Estimates from a network trained on simulations for known or invented materials (not simulated directly):

LuGe$_{2}$ (Cmmm) was studied in ML-r²SCAN, where its −Re(ε)/Im(ε) at a wavelength of 633 nm equals 0.32.